Estimated by a model fitted to DFT

ML-estimated HSE run on zinc-blende gallium(III) antimonide (F-43m), defect pair of a Sn atom occupying a Ga lattice site and an O atom occupying a Sb lattice site finished: binding energy for E_F = E_v + E_g/2 (> 0 is attractive) = 0.78 eV
ML-estimated HSE run on monoclinic hafnium(IV) oxide, defect pair of the N interstitial and the Cu interstitial finished: binding energy for Cu(i)^1+ + N(i)^1- -> (Cu(i)-N(i))^0 (> 0 is attractive) = 0.86 eV
surrogate HSE run on hexagonal boron nitride, defect pair of a Sn atom occupying a B lattice site and a Si atom occupying a B lattice site finished: binding energy for Si(B)^1+ + Sn(B)^1+ -> (Si(B)-Sn(B))^2+ (> 0 is attractive) = -0.82 eV
ML-predicted HSE run on wurtzite ZnO (P63mc), C on O's site next to a vacancy of Zn finished: binding energy for E_F = E_v + E_g/2 (> 0 is attractive) = 3.49 eV
estimated HSE run on low quartz (silicon(IV) oxide), defect pair of the Cr interstitial and a Na atom occupying a Si lattice site finished: binding energy for E_F = E_v + E_g/2 (> 0 is attractive) = 4.44 eV
estimated HSE run on InGaZnO4 (indium gallium zinc oxide) (P2/m), defect pair of the N interstitial and a Mg atom occupying a Ga lattice site, alloy in an ordered configuration finished: binding energy for neutral pair from neutral constituents (> 0 is attractive) = 2.07 eV
ML-HSE run on rutile TiO2 (P42/mnm), N on O's site next to Se on O's site finished: binding energy for N(O)^4+ + Se(O)^0 -> (N(O)-Se(O))^4+ (> 0 is attractive) = 0.55 eV
ML-estimated HSE run on rhombohedral perovskite lanthanum aluminium oxide, defect pair of a Ta atom occupying a La lattice site and a Re atom occupying an Al lattice site finished: binding energy for Re(Al)^1- + Ta(La)^1- -> (Re(Al)-Ta(La))^2- (> 0 is attractive) = 0.97 eV
ML-predicted HSE run on hexagonal gallium mononitride, defect pair of a Mn atom occupying a Ga lattice site and a Mn atom occupying a Ga lattice site finished: binding energy for Mn(Ga)^1+ + Mn(Ga)^1+ -> (Mn(Ga)-Mn(Ga))^2+ (> 0 is attractive) = 0.15 eV
ML-predicted HSE run on wurtzite AlN (P63mc), Ba on Al's site next to Sr on Al's site finished: binding energy for Ba(Al)^0 + Sr(Al)^0 -> (Ba(Al)-Sr(Al))^0 (> 0 is attractive) = 0.83 eV
surrogate HSE run on sinoite (disilicon dinitride oxide), defect pair of a N vacancy defect and an As atom occupying a N lattice site finished: binding energy for neutral pair from neutral constituents (> 0 is attractive) = 0.96 eV
ML-estimated HSE run on monoclinic ZrO2 (P21/c), Ba on Zr's site next to interstitial Cu finished: binding energy for neutral pair from neutral constituents (> 0 is attractive) = 4.95 eV